- Sr2Ca2Al3GaCo4 (space group Pmm2): ML-DFT-PBEsol predicted band gap 0.0 eV
- ScRu4Pt4 (space group R3m): ML-DFT-r2SCAN predicted band gap 0.0 eV